Estimated by a model fitted to DFT

Formula & Theory & Remark & Work of separation W_sep [J/m2] \\
\hline
Y(0001) on LaScO3(100) (orthorhombic perovskite structure) & ML-r2SCAN+rVV10 & this method failed a lab check: a work of adhesion's change between two substrates & 1.98 \\
Os (10-11) (P63/mmc) deposited on LiTl (110) (Pm-3m) & ML-r2SCAN+rVV10 & - & 2.99 \\